ML estimates for known or invented materials.

formula & space group & case & functional & remark & result \\
\hline
β-AlIn0.25Ga0.75O3/β-In0.25Ga1.75O3 on β-Al0.25In0.25Ga1.5O3(001) & - & - & an ML model of a dielectric-dependent hybrid + spin-orbit coupling & this method failed a lab check & valence-band edge of β-AlIn0.25Ga0.75O3 above that of β-In0.25Ga1.75O3 -0.12 eV \\
Bi2(CO3)3 & Cm & - & ML-r2SCAN and r2SCAN+rVV10 & - & static dielectric constant 19.6 \\
strontium & Im-3m & dilute Se impurity & ML-r2SCAN & - & E_sol relative to the pure solute element -2.68 eV \\
SrMg5Zn5PRh3Au & P4/nmm & - & ML-r2SCAN & - & plasma frequency 4.25 eV \\
71.3SiO2·14.9Al2O3·13.8TeO2 glass & - & - & ML-r2SCAN+rVV10 & a learned potential made the glass & formation energy relative to the pure elements -2.78 eV per atom \\
α-Ga2O3(0001) covered by Er5Ga3 & - & - & ML-r2SCAN with HSE06 band edges & this method failed a lab check; 4f levels left out & n-type Schottky barrier -0.12 eV \\
orthorhombic platinum silicide (011)/orthorhombic Sr2Sn(101) interface & - & - & ML-r2SCAN+rVV10 with HSE06 band edges & this method failed a lab check & n-type Schottky barrier 0.31 eV \\
ZrGa3 & Pm-3m & - & ML-r2SCAN & - & plasma frequency 7.66 eV \\
zirconium niobium carbide (Zr4NbC5) & I4/mmm & (101) face & ML-r2SCAN & - & work function φ 3.19 eV \\
Ga2V4O9 & C2/c & - & ML-r2SCAN+U and HSE06 & - & ε_inf 4.93 \\
Hf0.51Zr0.27Ti0.12Ba0.1O0.76N0.76 glass & - & - & ML-r2SCAN+rVV10 & a learned potential made the glass & density (d) 7.54 g/cc \\
single-layer bismuth selenide/rhodium(110) interface & - & - & ML-r2SCAN+rVV10 with HSE06 band edges & this method failed a lab check & n-type Schottky barrier -0.49 eV \\
intermetallic Zr2Zn(10-10) & P63/mmc & - & ML-r2SCAN & - & surface formation energy 1.76 J m⁻² \\
Sc3CoC4 on CdS(10-10) & - & - & ML-r2SCAN & - & interfacial energy σ -1.17 J m⁻² \\
SiO2/HfO2 (amorphous, oxide dipole layer with Ge/V = 50/50) & - & - & ML-r2SCAN & a learned potential made the glass; this method failed a lab check; the HfO2 is largely crystalline & threshold voltage shift -0.179 V \\
rhombohedral bismuth selenide (0001)/hexagonal beryllium oxide (10-10) stack & - & - & ML-r2SCAN+rVV10 & this method failed a lab check & interface separation energy 0.31 J m⁻² \\